Surrogate-model predictions

We ran ML-r2SCAN+rVV10 on a LiPd(0001)/Si(100) stack (remark: this method failed a lab check: work of separation) and found that its work per unit area to separate the interface into two free surfaces is 2.8 J m-2.

We ran ML-r2SCAN+rVV10 on R3m NiS(11-20) on Fd-3m TiW(110) [bcc (110)] and found that its work per unit area to separate the interface into two free surfaces is 3.59 J m-2.

We ran ML-r2SCAN+rVV10 on a ThTe(110)/LiPd(10-10) stack and found that its work per unit area to separate the interface into two free surfaces is 2.55 J m-2.

When a CaAgAs(10-10)/ZnTe(111)B stack is calculated with ML-r2SCAN+rVV10, the work per unit area to separate the interface into two free surfaces is 1.03 J m-2.

When a TiAl(101)/NiSi(001) stack is calculated with ML-r2SCAN+rVV10, the work per unit area to separate the interface into two free surfaces is 3.51 J m-2.

We ran ML-r2SCAN+rVV10 on a MnAl(201)/V3Ge(110) stack and found that its work per unit area to separate the interface into two free surfaces is 4.57 J m-2.

When a LaRh(010)/KF(100) stack is calculated with ML-r2SCAN+rVV10 (remark: this method failed a lab check: work of separation), the work per unit area to separate the interface into two free surfaces is 0.32 J m-2.

We ran ML-r2SCAN+rVV10 on Pm-3m ZrRh3(110) on Pm-3m Ca3PN(110) (remark: this method failed a lab check: work of separation) and found that its work per unit area to separate the interface into two free surfaces is 2.43 J m-2.

We ran ML-r2SCAN+rVV10 on a RbErS2(0001)/YN(100) stack and found that its work per unit area to separate the interface into two free surfaces is 0.17 J m-2.

We ran ML-r2SCAN+rVV10 on P6222 NbSi2(10-11) on P4/mmm PdHg(101) and found that its work per unit area to separate the interface into two free surfaces is 2.58 J m-2.

We ran ML-r2SCAN+rVV10 on P6/mmm NbAu2(11-20) on P6/mmm NbB2(11-20) and found that its work per unit area to separate the interface into two free surfaces is 3.86 J m-2.

We ran ML-r2SCAN+rVV10 on a RbTbSe2(10-14)/ZnTe(110) stack and found that its work per unit area to separate the interface into two free surfaces is 0.39 J m-2.

When a Pd3B(001)/IrO2(100) stack is calculated with ML-r2SCAN+rVV10, the work per unit area to separate the interface into two free surfaces is 2.55 J m-2.

We ran ML-r2SCAN+rVV10 on P4/mmm NbRu(101) on Pnma CaZrO3(010) (remark: this method failed a lab check: work of separation) and found that its work per unit area to separate the interface into two free surfaces is 2.23 J m-2.

When Fmmm Rb2P3(001) on I-42d AgInTe2(001) is calculated with ML-r2SCAN+rVV10, the work per unit area to separate the interface into two free surfaces is 0.64 J m-2.

When an ErAs(100)/SrTe(100) stack is calculated with ML-r2SCAN+rVV10 (remark: this method failed a lab check: work of separation), the work per unit area to separate the interface into two free surfaces is 0.53 J m-2.

We ran ML-r2SCAN+rVV10 on a HfB2(10-11)/Cu3Al(100) stack and found that its work per unit area to separate the interface into two free surfaces is 3.25 J m-2.

When a Zr2Ni(110)/CrB4(001) stack is calculated with ML-r2SCAN+rVV10, the work per unit area to separate the interface into two free surfaces is 5.13 J m-2.

When a ZrMo2(110)/NdGaO3(001) stack is calculated with ML-r2SCAN+rVV10 (remark: this method failed a lab check: work of separation), the work per unit area to separate the interface into two free surfaces is 2.84 J m-2.

When P-6m2 WC(10-10) on P63/mmc Ti(0001) is calculated with ML-r2SCAN+rVV10, the work per unit area to separate the interface into two free surfaces is 6.39 J m-2.

We ran ML-r2SCAN+rVV10 on an Ir(100)/t-ZrO2(100) stack (remark: this method failed a lab check: work of separation) and found that its work per unit area to separate the interface into two free surfaces is 1.84 J m-2.

When the Ti-terminated Ti5Si3(10−11)/Ce(111) interface is calculated with ML-r2SCAN+rVV10 (remark: this method has passed no lab check, and failed one on pairs that react), the reversible work per unit area to separate the interface into two free surfaces is 2.84 J m-2.

We ran ML-r2SCAN+rVV10 on a SrSn(001)/Ta2GaC(0001) stack and found that its work per unit area to separate the interface into two free surfaces is 2.12 J m-2.

We ran ML-r2SCAN+rVV10 on Fd-3m Ca2Ta2O7(110) on Pm-3m SrZrO3(110) and found that its work per unit area to separate the interface into two free surfaces is 1.2 J m-2.

When C2/m TaSb2(001) on I41/amd Sn(101) is calculated with ML-r2SCAN+rVV10, the work per unit area to separate the interface into two free surfaces is 1.92 J m-2.

When I41/amd Sn(101) on Fm-3m HfN(100) is calculated with ML-r2SCAN+rVV10, the work per unit area to separate the interface into two free surfaces is 1.58 J m-2.

When a ZrTe3(001)/YPO4(110) stack is calculated with ML-r2SCAN+rVV10 (remark: this method failed a lab check: work of separation), the work per unit area to separate the interface into two free surfaces is 0.29 J m-2.

When Fm-3m CoSi2(110) on Fm-3m PbSe(110) is calculated with ML-r2SCAN+rVV10 (remark: this method failed a lab check: work of separation), the work per unit area to separate the interface into two free surfaces is 1.22 J m-2.

We ran ML-r2SCAN+rVV10 on a β-Co(111)/Cu3Au(100) stack and found that its work per unit area to separate the interface into two free surfaces is 3.57 J m-2.

We ran ML-r2SCAN+rVV10 on a BaTe2(101)/SrO(100) stack and found that its work per unit area to separate the interface into two free surfaces is 0.51 J m-2.

We ran ML-r2SCAN+rVV10 on a hexagonal YSi2(10-10)/Ni3S2(01-12) stack and found that its work per unit area to separate the interface into two free surfaces is 2.58 J m-2.

We ran ML-r2SCAN+rVV10 on a BaMoO3(100)/Ag2ZnSnS4(110) stack (remark: this method failed a lab check: work of separation) and found that its work per unit area to separate the interface into two free surfaces is 1.31 J m-2.